Surrogate-model predictions

* α-Al2O3 [R-3c], first-neighbour pair formed by one Cu atom in an interstitial position and substitutional W on the Al site: ML-HSE06 association energy for W_Al(-1) + Cu_i(+1) → W_Al–Cu_i(0) 1.55 eV
* InGaZnO4 [P2/m], Al occupying one Zn site as a nearest neighbour of Si occupying one O site, an ordered alloy: ML-HSE06 fixed-charge binding energy (q = +1) 0.2 eV